## GaN<sub>4</sub>PZn<sub>2</sub> (I-4)
ML-r²SCAN results
hole effective mass along [001]: 1.08 m_0